Machine-learning estimates, not calculations

At the ML-predicted HSE06 level, a nearest-neighbor pair of Ti in place of one B atom and La at a B site in cubic BN (remark: shallow levels aren't counted) shows a location of ε(+2/+1) above the valence band edge of 0.35 eV.